Q: What does ML-DD-RSH-CAM give for Li on Mg's site in MgGa2SiN4 (I-42m) (remark: further charges may be stable)?
A: The ε(0/−1) − E<sub>v</sub> is 1.5 eV.

Q: What does ML-r2SCAN+rVV10 give for β-Mn-type Mo<sub>3</sub>Al<sub>2</sub>C(110) deposited on tetragonal Ga<sub>2</sub>AsP(100) [zincblende (110)] (remark: this method failed a lab check)?
A: The work of separation per unit area is 2.2 J m-2.